All values below are estimates from a machine-learned model of what the named method would give, not calculations or measurements. Some random noise has been added.

What does ML-predicted HSE06 give for the pair binding energy (neutral charge states, negative if unbound) of W occupying one B site immediately neighbouring an extra N atom between lattice sites in bulk hexagonal BN? about 3.0 eV.
If you need the pair binding strength (energy by which the neutral pair lies below its separate neutral constituents) for a pair of adjacent defects in monoclinic HfO2 comprising Br substituting for O and substitutional P on the O site, ML-predicted HSE06 gives 3.21 eV.
The ML-predicted r2SCAN value of the bulk-to-interface transfer energy (dopant energy at the best interface site minus that in the semiconductor) for Bi occupying one Si site at the interface of Si(001) with an overlayer of alpha-FeSi2 (remark: an idealized interface) is -2.10 eV.
With the ML-predicted HSE06 functional, the binding energy (drop in energy from two distant neutral defects to one neutral pair) for a single Ni atom replacing Ge immediately neighbouring Au on the Ge sublattice in SiGe, ordered as zinc blende (the real alloy is random) works out to 0.5 eV.
Within ML-predicted HSE06, the trap binding energy (last interstitial only, all species neutral, positive if trapped) for germanium containing an interstitial Ni atom attached to a complex of one vacancy and three Sn on adjoining lattice sites comes to 2.36 eV.
For reference, the ML-predicted HSE06 neutral-pair binding energy for a defect pair in θ-Al2O3 with the Zr_Al substitutional defect next to the As_O substitutional defect is 3.39 eV.
The table lists the ML-predicted HSE06 neutral-pair binding energy for Bi on the Si sublattice in the first coordination shell of substitutional Co in Si as about 1.3 eV.
We report the ML-predicted r2SCAN segregation energy (energy change on moving the dopant from inside the semiconductor to its most stable interface site) for Ge on the Si sublattice at the interface that Si(001) forms with LaZn4 (remark: an idealized interface) as -0.40 eV.
In the ML-predicted HSE06 description of a vacancy left by a missing Ge atom next to one C atom in place of a host Si atom in SiGe, the neutral complex binding energy is -0.2 eV.
Turning to an interstitial Sc atom with a single Zn interstitial as its nearest neighbour in SiC (P63mc), the ML-predicted HSE06 binding energy (cost of moving the two defects far apart, all species neutral) amounts to 0.54 eV.
If you need the segregation energy (minimum dopant energy over interface sites minus its energy within the semiconductor) for the Ru_i defect at the plane of contact between Er (hcp) and Si(110) (remark: an idealized interface), ML-predicted r2SCAN gives about -2.6 eV.
Note that the ML-predicted HSE06 pair dissociation energy (energy needed to split the neutral pair into isolated neutral defects) for the nearest-neighbour pair of Pd on the Si sublattice and one Sc atom in an interstitial position in Si is 2.0 eV.
The table lists the ML-predicted r2SCAN+rVV10 relaxed work of separation (impurity left on the energetically preferred surface) for Cr(110) in contact with TiN(110) (rock salt structure) across an interface containing an amount of Cl equivalent to 0.50 ML (remark: this method has passed no lab check, and failed one on pairs that react) as 0.82 J/m².
